These calculated values have been blurred a little, so none is exact.

The table lists the approximate HSE ε(2+/4+) − Ev for the complex formed by a Si antisite on the C site and O in an interstitial position in 4H-SiC (remark: the host may rearrange around Si_C–O_i(+4); Si_C–O_i(+4) may not be converged) as about 0.21 eV.
If you need the ε(-/0) − Ev for Ga-site Fe in wurtzite GaN (P6₃mc), approximate HSE gives about 2.9 eV.
Question: For the complex formed by Y-site Al and a native O interstitial in cubic Y₂O₃, what is the ε(2-/0) − Ev in approximate HSE? Answer: 2.5 eV.
The approximate HSE data give the ε(5+/6+) − Ev for the complex formed by O-site S and N in an interstitial position in m-HfO₂ (remark: S_O–N_i(+6) may not be converged; S_O–N_i(+5) can rearrange into a lower defect; S_O–N_i(+5) may not be converged; S_O–N_i can rearrange into a lower defect; a level of S_O–N_i may be missing) as 0.74 eV.
The predicted ε(-/0) − Ev for the complex formed by Al-site Hf and O-site N in theta-Al₂O₃, using approximate HSE, is 6.21 eV.
Note that the approximate r²SCAN ε(0/+) − Ev for the complex formed by a C antisite on the Si site and O in an interstitial position in 4H-SiC (remark: C_Si–O_i(+1) can rearrange into a lower defect; C_Si–O_i can rearrange into a lower defect) is about 0.4 eV.
In the case of the complex formed by O-site F and O-site N in monoclinic HfZrO₄ (Pc, ordered arrangement of the alloy atoms), the ε(2-/-) − Ev from approximate HSE is about 5.47 eV.
With exchange and correlation described by approximate r²SCAN, the ε(-/0) − Ev for the complex formed by O-site F and O-site F in theta-Al₂O₃ (C2/m) is about 4.88 eV.
In the case of the complex formed by Si-site B and N-site C in β-Si₃N₄ (P6₃/m), the ε(0/+) − Ev from approximate r²SCAN is 0.43 eV.
At the approximate r²SCAN level, the ε(0/4+) − Ev for the complex formed by Zn-site Mg and O-site N in monoclinic InGaZnO₄ (P2/m, ordered arrangement of the alloy atoms) (remark: Mg_Zn–N_O(+4) has rearranged away from the named sites; Mg_Zn–N_O(+4) may not be converged) is -0.09 eV.
Within the approximate PBE0 approximation, the ε(-/0) − Ev for B on Al's site next to C on N's site in wurtzite AlN (P63mc) takes the value about 2.56 eV.
